Estimates only: a machine-learned model predicted what each named method would give, and no value below is a calculation or measurement. Some random noise has been added.

Our surrogate r2SCAN+rVV10 estimate of the relaxed film-substrate work of separation for the Mg(0001)/LiF(110) (rock salt structure) junction incorporating 9.0 atoms/nm² of N (remark: this method failed a lab check: a work of adhesion's change between two substrates) is 0.63 J/m².
According to surrogate r2SCAN, the interfacial segregation energy (energy at the preferred interface site, taking the semiconductor interior as zero) for a single Se atom replacing Ge at the junction of Mo (bcc) and Ge(110) (remark: an idealized interface) equals about -2.66 eV.
The surrogate HSE06 number for the binding energy (separated minus paired, all defects neutral) of Zr occupying one Ge site directly beside interstitial Na in germanium is 0.6 eV.
Here the segregation energy (negative when the best interface site is more stable than a site inside the semiconductor) for the Pt interstitial at the Ge(001) face beneath a layer of Gd3Si5 (AlB2 type with ordered vacancies) (remark: an idealized interface) is given by surrogate r2SCAN as -3.7 eV.
With surrogate r2SCAN+rVV10, the separation energy per unit area (after relaxation, impurity kept on the side that minimizes the energy) for Pd(001)/rutile-type TiO2(110) with a sheet density of 1.2e15 Cl atoms per cm² between film and substrate (remark: this method failed a lab check: a work of adhesion's change between two substrates) is 0.7 J/m².
According to surrogate r2SCAN, the work of separation (relaxed separated slabs minus the joined interface, per unit area, with the impurity on its preferred side) for SrO-ended SrTiO3(001) (cubic perovskite structure) covered first with 5.3 atoms/nm² of C and then with Co(0001) (remark: not checked against measurements) equals 1.28 J/m2.
Note that the surrogate r2SCAN energy of segregation (dopant at the optimal interface site minus dopant in the semiconductor) for substitutional Ga on the Si site at the Hf5Si3 (Mn5Si3 type)/Si(111) interface (remark: an idealized interface) is -0.64 eV.
The surrogate HSE06 data give the interstitial trapping energy (energy before capture minus energy after, neutral charge states throughout) for the vacancy-centred Be3V cluster in silicon with a single Pd interstitial attached as about 3.0 eV.
Surrogate HSE06 predicts the binding energy (neutral pair relative to its separate neutral parts, positive if bound) for one F atom in place of a host Se atom and a single Li adatom in adjacent positions in the monolayer WSe2 lattice to be about 1.0 eV.
For Mg on a host lattice site placed at the NbSi2-on-SiGe(110) interface (remark: an idealized interface), surrogate r2SCAN gives the segregation energy (energy change on moving the dopant from inside the semiconductor to its most stable interface site) as -1.76 eV.
Estimated interfacial dopant segregation energy for MoSi2 on Ge(001) with interstitial Ru at the interface (remark: an idealized interface) (surrogate r2SCAN): about -3.89 eV.
For ZrC on Si(111) with substitutional As on the Si site at the interface (remark: an idealized interface), the surrogate r2SCAN segregation energy (best interface site versus semiconductor bulk, negative values favour pile-up) is about -1.32 eV.
For the nearest-neighbour pair of the Hf_i defect and an interstitial S atom in β-Ga2O3, surrogate HSE06 gives the neutral complex binding energy as 3.57 eV.
Modelling an interstitial Ag atom located at the Si(111)/LaH2 boundary (remark: an idealized interface) with surrogate r2SCAN, one finds that the segregation energy (dopant energy at the best interface site minus that inside the semiconductor) is -0.8 eV.
The surrogate HSE06 number for the cumulative binding energy of a vacant site bordered by three In and one S in substitutional positions in Si (remark: all defects neutral) is 7.3 eV.
For a single N interstitial trapped by a vacancy with four B on neighbouring lattice sites in silicon, we find the surrogate HSE06 interstitial detachment energy (cost of moving the added interstitial far from the cluster, all species neutral) to be 2.22 eV.
Surrogate HSE06 predicts the binding energy (drop in energy from two distant neutral defects to one neutral pair) for the first-neighbour pair formed by one Fe atom in an interstitial position and Se substituting for S in MoS2 (P63/mmc) to be about 0.21 eV.
